Estimated by a model fitted to DFT

chromium(110) deposited on osmium dioxide (101) (rutile type) by surrogate r2SCAN+rVV10 (remark: this method has passed no lab check, and failed one on pairs that react) => work of separation 4.7 J/m²
F-43m BeTe(110) on Pm-3m KMgF3(110) by surrogate r2SCAN+rVV10 => work of separation 1.1 J/m²
I4/mmm Ca4Bi2O(001) on Pnnm RuSb2(101) by surrogate r2SCAN+rVV10 => work of separation 1.2 J/m²
fcc copper(110) on cubic CsHgF3(100) by surrogate r2SCAN+rVV10 (remark: this method failed a lab check: work of separation) => work of separation 1.9 J/m²
rutile-type iridium oxide (100) on tetragonal dimolybdenum nitride (100) by surrogate r2SCAN+rVV10 => work of separation 3.6 J/m²
tetragonal Hf5Te4(110) on tetragonal iron platinum (101) by surrogate r2SCAN+rVV10 => work of separation 2 J/m²
trirutile-type magnesium bismuthate (100) on orthorhombic Cs2P3(001) by surrogate r2SCAN+rVV10 => work of separation 0.9 J/m²
P6/mmm ThNi2(10-10) on P-3m1 AgScSe2(10-14) by surrogate r2SCAN+rVV10 (remark: this method failed a lab check: work of separation) => work of separation 2.2 J/m²
zirconium(0001) deposited on dinickel boride (112) (CuAl2 type) by surrogate r2SCAN+rVV10 (remark: this method has passed no lab check, and failed one on pairs that react) => work of separation 4.8 J/m²
cubic cadmium telluride (111)A on rhombohedral SmSI(0001) by surrogate r2SCAN+rVV10 => work of separation 0.2 J/m²
orthorhombic zirconium monosilicide (111) on tetragonal SrNb4O6(001) by surrogate r2SCAN+rVV10 => work of separation 1.3 J/m²
Pm-3m LaMg(100) on Pm-3m Cu3Au(100) by surrogate r2SCAN+rVV10 => work of separation 2.5 J/m²
orthorhombic molybdenum digermanide (100) on cubic ceria(111) by surrogate r2SCAN+rVV10 (remark: this method failed a lab check: work of separation) => work of separation 1.2 J/m²
Al3Sc(111) deposited on dinickel boride (101) (CuAl2 type) by surrogate r2SCAN+rVV10 (remark: this method has passed no lab check, and failed one on pairs that react) => work of separation 3.8 J/m²
orthorhombic dinickel silicide (100) on cubic LaPb3(110) by surrogate r2SCAN+rVV10 => work of separation 2.3 J/m²
P63/mmc C(0001) on Pm-3m LaPd3(100) by surrogate r2SCAN+rVV10 => work of separation 0.8 J/m²
tetragonal niobium phosphide (001) on cubic scandium trialuminide (110) by surrogate r2SCAN+rVV10 => work of separation 3.4 J/m²
P4/mmm FePt(101) on Pnma BaCO3(001) by surrogate r2SCAN+rVV10 (remark: this method failed a lab check: work of separation) => work of separation 0.4 J/m²
Fm-3m ZrN(100) on Pbam Ca2SnO4(010) by surrogate r2SCAN+rVV10 (remark: this method failed a lab check: work of separation) => work of separation 2.5 J/m²
cubic TiRu(110) on orthorhombic Pb2OClF(111) by surrogate r2SCAN+rVV10 (remark: this method failed a lab check: work of separation) => work of separation 2.1 J/m²
orthorhombic BaAg2(011) on orthorhombic rubidium pentasulfide (001) by surrogate r2SCAN+rVV10 (remark: this method failed a lab check: work of separation) => work of separation 1.2 J/m²
antifluorite dirhodium phosphide (110) on B2 TbZn(110) by surrogate r2SCAN+rVV10 => work of separation 3.3 J/m²
cubic niobium-tin(110) on M'-type gadolinium tantalate (010) by surrogate r2SCAN+rVV10 (remark: this method failed a lab check: work of separation) => work of separation 1.7 J/m²
R-3m BaGeF6(10-10) on Pnma Cd2GeAs4(001) by surrogate r2SCAN+rVV10 => work of separation 0.4 J/m²
P-3m1 Ti2O(01-11) on Cmcm ZrSi2(010) by surrogate r2SCAN+rVV10 => work of separation 3.7 J/m²
P213 PdGa(100) on Fm-3m NaCl(100) by surrogate r2SCAN+rVV10 (remark: this method failed a lab check: work of separation) => work of separation 0.4 J/m²
cubic ruthenium aluminide (100) on face-centered cubic palladium(111) by surrogate r2SCAN+rVV10 => work of separation 4.5 J/m²
B2 YbIn(111) on rhombohedral cesium oxide (0001) by surrogate r2SCAN+rVV10 (remark: this method failed a lab check: work of separation) => work of separation 0.5 J/m²
hexagonal zirconium(10-10) on body-centered cubic sodium(100) by surrogate r2SCAN+rVV10 => work of separation 1.1 J/m²
Cmce BaB2Se6(001) on Fm-3m Mg2Si(110) by surrogate r2SCAN+rVV10 => work of separation 0.7 J/m²
P3m1 CuScS2(11-20) on I-4 ZnIn2Te4(100) by surrogate r2SCAN+rVV10 => work of separation 0.6 J/m²
β-Co(110) on hexagonal aluminum nitride (11-20) by surrogate r2SCAN+rVV10 (remark: this method failed a lab check: work of separation) => work of separation 2.2 J/m²